- amorphous As8Se89S3: ML-r²SCAN+rVV10 (remark: a learned potential made the glass) formation energy 0.08 eV atom⁻¹
- C9H7NS2 (P21/c), H vacancy: ML-r²SCAN with HSE06 band edges (remark: further charges may be stable) (0/-1) acceptor level above the valence band 2.53 eV
- Ca3Fe2TiO8 (No. 4): ML-DFT-HSE06 electronic contribution to the dielectric constant 4.55
- a-Si19.4Sr11.1Al9.1O53.7N6.6: an ML model of a learned potential mass density ρm 3.17 g/cm³
- amorphous germanium-antimony-selenium (32 at.% Ge, 33 at.% Sb and 35 at.% Se): ML-DFT-r2SCAN (remark: a learned potential made the glass) static dielectric constant ε0 28.2
- Ba3In2P4 (No. 15), at 300 K: ML-r²SCAN+rVV10 lattice contribution to thermal conductivity in the isotopically pure limit 1.51 W/m-K
- Y2ScZrAs4 (P2/m), As and Zr on each other's sites, charge: 0: ML-DFT-r2SCAN close anti-site pair energy 6.32 eV
- Rh(001)/ZnO(10−10) (wurtzite type) interface: ML-r²SCAN+rVV10 with HSE06 band edges Ec − EF at the interface 0.44 eV
- TiAl(101)/BaWO4(101) (scheelite type) interface: ML-r²SCAN+rVV10 (remark: this method failed a lab check) work of separation (WoS) 0.74 J/m²
- ErAs/3C-SiC(110) contact: ML-DFT-r2SCAN interfacial energy γ 2.77 J/m²
- Al2Te2Se (No. 9), magnesium at the aluminum position: an ML model of the study of a defect (r²SCAN+rVV10, against HSE06's band edges, with one trapped carrier's self-interaction removed) (remark: further charges may be stable) energy of formation of the defect with the Fermi energy at the gap centre, in the growth limit that favours it 0.33 eV
- Y2CuRh4P3 (No. 115): ML-DFT-HSE06 predicted Eg 0.00 eV